At the ML-DFT-r2SCAN level, Pt9Si2Sb (P4/mmm) shows a L* value of 81.

According to ML-DFT-r2SCAN, Tb3Y3Te4 (Immm) has an absorptive part of the interband relative permittivity at 0.75 eV of 28.